Values estimated by a neural network (not calculations)

Calculations on HoCaIn₂Ga₂ (space group P3̄m1, no. 164) with ML-r2SCAN yield an absorption cross section per unit volume of a small sphere in water from 700 to 1350 nm of 4.9 μm²/μm³.

With ML-r2SCAN, we obtain for LaAl2Ge2 (space group I41md) an absorption cross section per unit volume of a small sphere in water from 700 to 1350 nm of 4.5 μm²/μm³.

With ML-r2SCAN, we obtain for Ti₄CuN₂ (space group Cmcm, no. 63) an absorption cross section per unit volume of a small sphere in water from 700 to 1350 nm of 5.2 μm²/μm³.

With ML-r2SCAN, we obtain for Ti2VMo2 (space group C2/m) an absorption cross section per unit volume of a small sphere in water from 700 to 1350 nm of 3.9 μm²/μm³.

Calculations on Ba₃Zn₂Sm₃ (space group C2/m, no. 12) with ML-r2SCAN yield an absorption cross section per unit volume of a small sphere in water from 700 to 1350 nm of 6.6 μm²/μm³.

With ML-r2SCAN+rVV10, we obtain for ZnAlSnSb₃ (space group P3m1, no. 156) an absorption cross section per unit volume of a small sphere in water from 700 to 1350 nm of 2.4 μm²/μm³.

Calculations on TaNb₂Ru (space group F4̄3m, no. 216) with ML-r2SCAN yield an absorption cross section per unit volume of a small sphere in water from 700 to 1350 nm of 3.0 μm²/μm³.

With ML-r2SCAN, we obtain for Co₃Ni₇PN₄ (space group I4/mmm, no. 139) an absorption cross section per unit volume of a small sphere in water from 700 to 1350 nm of 5.3 μm²/μm³.

With ML-r2SCAN, we obtain for Ni₈Si₂P (space group P4/mmm, no. 123) an absorption cross section per unit volume of a small sphere in water from 700 to 1350 nm of 3.2 μm²/μm³.

Calculations on BaRh₂CuSn (space group I4mm, no. 107) with ML-r2SCAN yield an absorption cross section per unit volume of a small sphere in water from 700 to 1350 nm of 5.5 μm²/μm³.

Calculations on Ba₅LaIn₄ (space group P4/mmm, no. 123) with ML-r2SCAN yield an absorption cross section per unit volume of a small sphere in water from 700 to 1350 nm of 6.6 μm²/μm³.

Calculations on Y₃Pd₃Al₂ (space group Cmcm, no. 63) with ML-r2SCAN yield an absorption cross section per unit volume of a small sphere in water from 700 to 1350 nm of 4.9 μm²/μm³.